# Neural-network predictions for real and hypothetical materials

According to ML-r2SCAN with HSE06 band edges, palladium substituting for zinc (PdZn) in BaZn2(PO4)2 (space group P21/c, no. 14) (in the growth that favours it most) (remark: further charges may be stable) has a formation energy (charge -1, Fermi level at VBM) of 5.1 eV.
At the ML-DFT (r2SCAN) level, Sr2AlCu4Sb3 (space group P-4m2, no. 115) shows a Fermi-level density of states g(E_F) in the presence of SOC of 0.31 per eV per atom.